Estimates, from a fitted model

ML-estimated formation enthalpy [eV/at.]:
PuMg7Te2O15 -2.6
CaTh3Rh2Se3O19 -2.1
SeTeTh -1.7
Ti0.25Ac0.75H1.5 -0.60
Pa12O29 -3.9
Cs2AgAmI6 -1.4
Th0.4Sc0.6Cu3 -0.20
H4O10SiU1.9W0.1 -2.4